Surrogate-model predictions

monoclinic HfO2, N_O substitutional defect and a single N atom replacing O side by side by estimated HSE06 → pair binding energy at total charge +6 1.37 eV
c-In2O3, Li_In substitutional defect in the first coordination shell of Ga at a site normally held by In by ML-HSE06 (remark: shallow levels aren't counted) → position of the 0/-1 level above the VBM 1.08 eV
C (space group Fd-3m), As substituting C and migrating via a C vacancy in the +1 charge state, diamond-cubic by surrogate r2SCAN → long-range migration barrier 8.83 eV
bulk 2H-WSe2, substitutional Mo on the W site and the Mg-on-W substitution side by side by ML-estimated HSE06 → complex binding energy for total charge -1 0.02 eV
HfZrO4, interstitial Ta with charge +2, ordered ferroelectric by ML-r2SCAN → activation energy for migration 2.35 eV
MgO (space group Fm-3m), I on O's site next to a vacancy of O by estimated HSE06 → binding energy (positive if they attract) (between neutral defects) 1.1 eV
GaN, P_N bound to a nearest-neighbour N vacancy [+3], wurtzite by surrogate HSE06 → kinetic barrier to long-range diffusion 3.16 eV
monoclinic ZrO2, complex of substitutional Sr on the Zr sublattice and an extra, interstitial Zr atom by ML-predicted HSE06 (remark: shallow levels aren't counted) → thermodynamic +2/+1 level above the valence band 3.66 eV